Surrogate-model predictions

Within surrogate r2SCAN+rVV10, LaPb3(100)/ZnAs2(100) (remark: this method failed a lab check: work of separation) is found to have a work of separation of 0.92 J/m².

Cu2CdSiTe4(001)/IrAs3(100) was studied in surrogate r2SCAN+rVV10, where its work of separation equals 0.66 J/m².